Estimates for ideal, clean interfaces

{"compound": "Cmcm TiSi2(021) on Fm-3m Pd(111)", "method": "estimated r2SCAN+rVV10", "work of separation [J/m²]": 4.33}